Neural-network predictions for materials that may not exist:

When CaRu4Sb2 [P42/mnm] is calculated with ML-r2SCAN, the lowest plasma frequency is 2.21 eV. We ran ML-r2SCAN on Bi5Ru6Ge [Immm] and found that its lowest plasma frequency is 3.30 eV. When HfWPd [P4/nmm] is calculated with ML-r2SCAN, the lowest plasma frequency is 3.63 eV. We ran ML-r2SCAN+rVV10 on CaTiBi [P4/nmm] and found that its lowest plasma frequency is 0.42 eV.